Rough figures, taken from calculations and perturbed at random

| compound | space group | system | functional | remark | result |
|---|---|---|---|---|---|
| rutile SnO2 | No. 136 | Ga replacing Sn paired with Ga replacing Sn (Ga_{Sn}–Ga_{Sn}) | approximate DFT-HSE06 | - | binding energy (positive if they attract) (Ga_Sn(-1) + Ga_Sn(0) → Ga_Sn–Ga_Sn(-1)) 0.43 eV |
| ZnGaInO4 | No. 10 | antisite Ga on the Zn sublattice paired with an O-site vacancy (Ga_{Zn}–V_{O}), ordered alloy | approximate DFT-HSE06 | - | transition level above valence band (+3/+1) 2.21 eV |
| m-HfO2 | - | Al replacing Hf paired with Nb replacing Hf (Al_{Hf}–Nb_{Hf}) | approximate DFT-HSE06 | - | binding energy (positive if they attract) (between neutral defects) 3.52 eV |
| 2H-MoS2 | - | C replacing S paired with Se replacing S (C_{S}–Se_{S}) | approximate DFT-HSE06 | - | binding energy (positive if they attract) (C_S(0) + Se_S(0) → C_S–Se_S(0)) 0.28 eV |
| diamond-cubic Ge | - | substitutional Ga paired with interstitial F (Ga_{Ge}–F_{i}) | approximate DFT-HSE06 | - | binding energy (positive if they attract) (Ga_Ge(-1) + F_i(+1) → Ga_Ge–F_i(0)) 0.57 eV |
| zincblende ZnS | - | Cl replacing S paired with a Zn-site vacancy (Cl_{S}–V_{Zn}) | approximate DFT-HSE06 | the host may rearrange around Cl_S–v_Zn(+1) | binding energy (positive if they attract) (Cl_S(+1) + v_Zn(0) → Cl_S–v_Zn(+1)) 0.86 eV |
| α-quartz SiO2 | P3221 | C on O's site next to Hf on Si's site | approximate DFT-HSE06 | C_O–Hf_Si(-1) has rearranged away from the named sites; C_O–Hf_Si(-2) has rearranged away from the named sites | transition level above valence band (-1/-2) 5.23 eV |
| β-Si3N4 | - | Hf replacing Si paired with Hf replacing Si (Hf_{Si}–Hf_{Si}) | approximate DFT-HSE06 | - | transition level above valence band (0/-1) 4.06 eV |
| alpha-quartz GeO2 | P3121 | O vacancy | approximate DFT-HSE06 | - | transition level above valence band (+2/0) 2.79 eV |
| zinc-blende InP | F-43m | N on P's site next to a vacancy of P | approximate DFT-HSE06 | - | binding energy (positive if they attract) (N_P(0) + v_P(+3) → N_P–v_P(+3)) -0.15 eV |
| ordered Hf0.5Zr0.5O2 | No. 7 | C replacing O paired with La replacing Hf (C_{O}–La_{Hf}), ordered alloy | approximate DFT-HSE06 | - | binding energy (positive if they attract) (between neutral defects) 2.95 eV |
| HfSiO4 | No. 141 | Pd hopping between interstitial positions, zircon-type, 2+ charge state | approximate DFT-r2SCAN | - | migration barrier (along [0 0 1]) 0.75 eV |
| α-Al2O3 | No. 167 | Hf replacing Al paired with Zr replacing Al (Hf_{Al}–Zr_{Al}) | approximate DFT-HSE06 | - | binding energy (positive if they attract) (Hf_Al(+1) + Zr_Al(0) → Hf_Al–Zr_Al(+1)) 0.8 eV |
| Si-I | - | interstitial H paired with interstitial O (H_{i}–O_{i}) | approximate DFT-HSE06 | - | transition level below conduction band (+1/-1) 0.61 eV |
| hexagonal BN | - | C replacing N paired with interstitial H (C_{N}–H_{i}) | approximate DFT-HSE06 | - | binding energy (positive if they attract) (C_N(-1) + H_i(+1) → C_N–H_i(0)) 3.7 eV |
| hexagonal La2O3 | - | Al replacing La paired with N replacing O (Al_{La}–N_{O}) | approximate DFT-HSE06 | Al_La–N_O(+5) may not be converged | transition level above valence band (+5/+4) 1.48 eV |